Estimates, from a fitted model

ML-estimated fundamental gap [electronvolts]
RbAg2TeS6 | 2.0
CaZnSb2F14 | 6.0
CsBiSn2S5.64O0.36 | 1.9
Ge0.6Te0.2Pb0.8Se0.4 | 0.52
TaFO0.1S3.9 [P-6m2] | 1.7
Sr2TeSe | 3.6
Ca2GdSc7S14 | 2.0
ordered Na0.5Li1.5SeO3 | 5.1
Rb2HgBr5.82I0.18 | 2.4
HNO2 | 3.8
K3S3Si | 3.8
Ca2Eu2Zn2Se2O5 | 2.2
Gd2Te3O12 | 3.5
Cd0.68Zn0.32Cu2SnS4 | 1.4
Ga2CO [I-42d] | 2.4
RuS1.5Se0.5 | 1.2
RbSmSe0.7S1.3 | 3.3
Pt0.06Cu0.94CdInSe3 | 1.6
KLaCdSe3 | 2.6
La0.85Ce0.15H2.9 | 1.7
Cs3Bi2F9 | 4.8
Mn(BiO3)2 | 1.3
CsYSe1.84Te0.16 | 2.8
GaSiAgO4 | 4.0
Sm2CuAgSe4 [I-42m] | 1.6
MnSnN2 | 1.3
Ni0.95Mn0.05O | 3.7
Cs3Ni0.8Zn0.2Cl5 | 3.1
Eu3FeB4O12 | 2.8
ClK0.03Na2.97O4W [P4/nmm] | 5.0
NbAsO4 | 3.1
Cu3SnS3 | 1.1